ML-r2SCAN+U gives TiSr(PO4)2 [P3m1] a mh* of 3.7 m_0.
ML-DFT-r2SCAN gives a (102) slab of Tl₂Pb₂Zr₂SbNbO₁₂ [Pm] an E_surf of 0.82 J m⁻².
ML-PBEsol+U predicts that CaNb₂O₆ (calcium niobium oxide) [P4₂/mnm] has a total (electronic + ionic) dielectric constant of 84.
ML-DFT-r2SCAN predicts that intermetallic BaPtIn [P2₁3] has a plasma frequency of 3.10 eV.
ML-r2SCAN+rVV10 predicts that C₉H₅ClN₂Te₂ [P1̄] has an effective mass of electrons of 2.68 m_0.
ML-r2SCAN+rVV10 predicts that non-crystalline Ca₅Si₄₇C₃₀H₁₈ (at.%, 2.369 g/cm3) (remark: a learned potential made the glass) has a modulus of elasticity of 146 GPa.
ML-DFT-r2SCAN predicts that non-crystalline (SiO₂)₀.₆₉(GeO₂)₀.₁₁(BaO)₀.₁₁(ZnO)₀.₀₉ (remark: a learned potential made the glass) has an ε(0) of 5.95.
ML-r2SCAN+rVV10 with HSE06 band edges predicts that the Cr(110)/SnS monolayer contact (remark: this method failed a lab check) has an n-type Schottky barrier of 0.96 eV.
ML-r2SCAN+U gives Cu4FeAl3O8 [P2/m] a mh* of 4.3 m_0.
ML-r2SCAN+rVV10 with HSE06 band edges predicts that P6/mmm YGa2(0001) on Cmc21 Rb2S3(010) (remark: this method failed a lab check) has an n-type Schottky barrier of 0.50 eV.
ML-r2SCAN and HSE06 predicts that Ba₂InF₈ (barium indium fluoride) [P4/ncc] has a total (electronic + ionic) dielectric constant of 9.5.
ML-r2SCAN+rVV10 gives GdSiNiBi₅ [Pmna] an estimated band gap of 0.00 eV.